formula  method  remark  effective work function (EWF) [eV]
Hf₃Pt electrode on amorphous SiO₂  ML-r2SCAN  a learned potential made the glass; this method failed a lab check  3.7